Estimated by a model fitted to DFT

ML-predicted DFT-HSE06 run on bulk 2H-moly disulfide (P6_3/mmc), interstitial vanadium diffusion, singly positive finished: migration barrier = 1.12 eV
ML-DFT-HSE06 run on diamond-cubic germanium (Fd-3m), F_i migration, singly positive finished: migration barrier = 1.59 eV
ML-DFT-HSE06 run on beta-gallium sesquioxide (C2/m), O–B complex (O_i–B_Ga) finished: binding energy of the complex (energy released on pairing) for Fermi level at the host's own trapped hole's level = 0.94 eV
estimated DFT-HSE06 run on wurtzite zinc monoxide (P6_3mc), Fe–F complex (Fe_i–F_i) finished: binding energy of the complex (energy released on pairing) for F_i^{×} + Fe_i^{••} → (F_i–Fe_i)^{••} = 1.42 eV
ML-estimated DFT-HSE06 run on wurtzite beryllium monoxide (P6_3mc), P_i migration, net charge +5 finished: migration barrier = 3.62 eV
ML-predicted DFT-HSE06 run on beta-trisilicon tetranitride, Sc–P complex (Sc_Si–P_N) finished: binding energy of the complex (energy released on pairing) for Fermi energy at the valence band edge = 3.61 eV
ML-DFT-HSE06 run on anatase titanium(IV) oxide (I4_1/amd), Na–N complex (Na_Ti–N_O) finished: binding energy of the complex (energy released on pairing) for N_O^{••} + Na_Ti′′′ → (N_O–Na_Ti)′ = 1.01 eV
ML-predicted DFT-HSE06 run on alpha-quartz silicon(IV) oxide, Cu–As complex (Cu_i–As_Si) finished: binding energy of the complex (energy released on pairing) for Fermi energy at mid-gap = 1.2 eV
ML-predicted DFT-HSE06 run on monoclinic hafnium(IV) oxide (P2_1/c), Li–La complex (Li_Hf–La_Hf) finished: binding energy of the complex (energy released on pairing) for La_Hf′ + Li_Hf′ → (La_Hf–Li_Hf)′′ = 0.87 eV
ML-predicted DFT-HSE06 run on indium gallium zinc oxide (InGaZnO4) (P2/m), K–Ga complex (K_Ga–Ga_Zn), alloy in an ordered configuration (remark: shallow levels aren't counted) finished: (+/0) donor level above the valence band = 0.77 eV
ML-estimated DFT-HSE06 run on hexagonal lanthanum sesquioxide (P-3m1), In–Be complex (In_La–Be_La) finished: binding energy of the complex (energy released on pairing) for Be_La′ + In_La′′ → (Be_La–In_La)′′′ = 0.25 eV
surrogate DFT-r2SCAN run on zinc-blende cadmium(II) telluride (F-43m), S_i migration, net charge 0 finished: migration barrier = 0.63 eV
estimated DFT-r2SCAN run on Y3Al5O12 (Ia-3d), W migration by the interstitial mechanism, garnet, charge +2 finished: migration barrier = 1.32 eV
surrogate DFT-HSE06 run on zinc-blende ZnS (F-43m), P–In complex (P_S–In_Zn) (remark: shallow levels aren't counted) finished: (2+/+) double donor level above the valence band = 0 eV
ML-estimated DFT-HSE06 run on wurtzite gallium mononitride (P6_3mc), Na–F complex (Na_i–F_i) (remark: shallow levels aren't counted) finished: (2+/+) double donor level above the valence band = 0.29 eV
ML-DFT-HSE06 run on zinc-blende SiGe (F-43m), C on Si's site next to F on Ge's site, an ordered alloy finished: binding energy of the complex (energy released on pairing) for C_Si^{×} + F_Ge^{×} → (C_Si–F_Ge)^{×} = 1.01 eV
ML-estimated DFT-r2SCAN run on SiC (P63mc), Sn migration by the interstitial mechanism, 4H, charge +1 finished: migration barrier = 3.1 eV
estimated DFT-r2SCAN run on bulk 2H-tungsten(IV) sulfide (P6_3/mmc), Ga_i migration, singly positive finished: migration barrier = 1.34 eV
surrogate DFT-HSE06 run on α-Al2O3 (R-3c), K on Al's site next to Mg on Al's site finished: binding energy of the complex (energy released on pairing) for K_Al′′ + Mg_Al′ → (K_Al–Mg_Al)′′′ = -0.85 eV
ML-DFT-r2SCAN run on ordered ferroelectric hafnium zirconate (Pc), As_i migration, singly positive finished: migration barrier = 1.14 eV
ML-estimated DFT-HSE06 run on rock-salt magnesium monoxide, vacancy–C complex (v_Mg–C_O) (remark: shallow levels aren't counted) finished: (3+/2+) triple donor level below the conduction band = 5.32 eV
surrogate DFT-r2SCAN run on WC-type tantalum(III) nitride (P-6m2), vacancy-mediated Co diffusion on the N sublattice finished: migration barrier = 4.74 eV
ML-predicted DFT-HSE06 run on rhombohedral lanthanum aluminium oxide (R-3c), Hf–Ge complex (Hf_Al–Ge_Al) (remark: shallow levels aren't counted) finished: (2+/+) double donor level above the valence band = 4.8 eV
ML-DFT-r2SCAN run on C54 titanium disilicide (Fddd), vacancy-mediated O diffusion on the Ti sublattice finished: migration barrier = 3.62 eV
ML-estimated DFT-HSE06 run on diamond (carbon), Bi–As complex (Bi_C–As_C) (remark: shallow levels aren't counted) finished: (+/0) donor level below the conduction band = 3.35 eV
estimated DFT-HSE06 run on hexagonal boron nitride, Co–Ti complex (Co_i–Ti_B) finished: binding energy of the complex (energy released on pairing) for neutral pair from neutral constituents = 2.27 eV
surrogate DFT-r2SCAN run on orthorhombic yttrium(III) fluoride (Pnma), vacancy-mediated N diffusion on the F sublattice, singly negative finished: migration barrier = 0.91 eV
ML-DFT-HSE06 run on cubic diindium trioxide, N–Ba complex (N_i–Ba_In) finished: binding energy of the complex (energy released on pairing) for Fermi energy at the conduction band edge = -0.02 eV
ML-DFT-HSE06 run on quartz-type germanium(IV) oxide, I–Ga complex (I_O–Ga_Ge) (remark: shallow levels aren't counted) finished: (2+/+) double donor level above the valence band = 0.73 eV
estimated DFT-r2SCAN run on rock-salt titanium(III) nitride (Fm-3m), vacancy-mediated Br diffusion on the N sublattice finished: migration barrier = 3.44 eV
ML-estimated DFT-HSE06 run on 2H-tungsten(IV) selenide (P6_3/mmc), Ga–Ga complex (Ga_W–Ga_W) finished: binding energy of the complex (energy released on pairing) for Ga_W′′ + Ga_W′′ → (Ga_W–Ga_W)′′′′ = -1.23 eV
surrogate DFT-HSE06 run on zircon-type ZrSiO4, Mn–vacancy complex (Mn_i–v_Zr) finished: binding energy of the complex (energy released on pairing) for Fermi energy at mid-gap = 4.77 eV